# Properties predicted by machine learning for materials that may not exist (not first-principles results)

glassy SiNbYON (16.3 at.% Si, 11.9 at.% Nb, 8.9 at.% Y, 37.8 at.% O and 25.2 at.% N)
functional: ML-hybrid DFT (HSE06)
remark: a learned potential made the glass
estimated E_g including tail states: 3.25 eV

YWOTi2 [P21/c]
functional: ML-DFT (r2SCAN)
estimated energy band gap: 0.00 eV

Cd3CaSe4 [P-43m], substitutional F on the Se site (FSe)
functional: an ML model of the study of a defect (r2SCAN+rVV10, against HSE06's band edges, with one trapped carrier's self-interaction removed)
remark: further charges may be stable
ΔH_f of the defect at E_F = E_VBM + E_g/2 in its most favorable growth limit: 1.05 eV

Ge(PO4)F [P-1]
functional: ML-r2SCAN+U
hole eff. mass: 4.1 m_0

glassy Ge-S-As-Se (34 at.% S, 23 at.% As and 4 at.% Se, balance Ge)
functional: ML-r2SCAN+D3
remark: a learned potential made the glass
energy of formation: -0.08 eV/atom

interface of Hg0.125Zn0.5Cd0.375S with Ge, pseudomorphic on GaAs(001)
functional: ML-HSE06 + spin-orbit coupling
remark: this method failed a lab check
conduction band offset of Ge with respect to Hg0.125Zn0.5Cd0.375S: 0.32 eV

Al3PoBi2Te6 [I-4m2], (112) facet
functional: ML-DFT (r2SCAN)
ΔE_H2O* (r2SCAN): -0.92 eV

Y2ScMnN [P4/mmm]
functional: ML-DFT (r2SCAN)
ħω_p: 2.63 eV

glassy Ti-doped SiO2 (24 cation % Ti)
functional: ML-r2SCAN+rVV10
remark: a learned potential made the glass
material density: 2.45 g/cm³

SrCa2As2 [C2/m], (100) surface
functional: ML-DFT (r2SCAN)
ionization energy: 3.27 eV

Ni (111) on top of PbWO4 (101)
functional: ML-r2SCAN+rVV10
remark: this method failed a lab check
interface separation energy: 0.81 J m⁻²

orthorhombic CoAsS (010) with a cubic YP (100) overlayer
functional: ML-r2SCAN+rVV10 with HSE06 band edges
remark: this method failed a lab check
Schottky barrier Φ_n: 0.66 eV

K6V2O7(O2) [P21]
functional: ML-hybrid DFT (HSE06)
estimated energy band gap: 4.14 eV

CsOH [Pnma], substitutional K on the Cs site (KCs)
functional: ML-hybrid DFT (HSE06)
remark: further charges may be stable
acceptor ionization energy (0/-): 5.30 eV

Ba2SrSi3O9 [R3]
functional: ML-hybrid DFT (HSE06)
ε_∞: 2.70

β-Cs2I4O11
functional: ML-DFT (r2SCAN)
optical dielectric constant calculated with r2SCAN: 3.57